1. Sn dissolved in Co at 600 K: ML-r2SCAN GB segregation free energy -0.65 eV
2. molybdenum in hexagonal close-packed cobalt at 400 K: ML-r2SCAN GB segregation free energy -0.25 eV
3. Ru dissolved in Au at 550 K: ML-r2SCAN GB segregation free energy -0.10 eV
4. B dissolved in Au at 400 K: ML-r2SCAN GB segregation free energy -0.29 eV
5. Zr dissolved in Au at 900 K: ML-r2SCAN GB segregation free energy -0.18 eV
6. N in Cu at 400 K: ML-r2SCAN GB segregation free energy -0.68 eV
7. Fe dissolved in Al at 550 K: ML-r2SCAN GB segregation free energy -0.35 eV
8. F dissolved in Al at 500 K: ML-r2SCAN GB segregation free energy -0.77 eV
9. Sr in Rh at 650 K: ML-r2SCAN GB segregation free energy -1.83 eV
10. Zn dissolved in Co at 900 K: ML-r2SCAN GB segregation free energy -0.16 eV
11. Pt dissolved in Ti at 400 K: ML-r2SCAN GB segregation free energy -0.44 eV
12. Mn dissolved in Ni at 800 K: ML-r2SCAN GB segregation free energy -0.21 eV
13. Mg dissolved in Ti at 450 K: ML-r2SCAN GB segregation free energy -0.17 eV
14. Tl dissolved in Al at 900 K: ML-r2SCAN GB segregation free energy -0.73 eV
15. N dissolved in Al at 650 K: ML-r2SCAN GB segregation free energy -0.34 eV
16. Li dissolved in Au at 600 K: ML-r2SCAN GB segregation free energy -0.08 eV
17. In dissolved in Ni at 400 K: ML-r2SCAN GB segregation free energy -0.74 eV
18. La dissolved in Ir at 500 K: ML-r2SCAN GB segregation free energy -2.19 eV
19. Ba in hcp Co at 900 K: ML-r2SCAN GB segregation free energy -2.03 eV
20. P dissolved in Al at 450 K: ML-r2SCAN GB segregation free energy -0.61 eV
21. O in Mo at 400 K: ML-r2SCAN GB segregation free energy -2.66 eV
22. Cl dissolved in Ta at 700 K: ML-r2SCAN GB segregation free energy -1.92 eV
23. Al dissolved in Mo at 600 K: ML-r2SCAN GB segregation free energy -0.24 eV
24. Re in Pd at 400 K: ML-r2SCAN GB segregation free energy -0.19 eV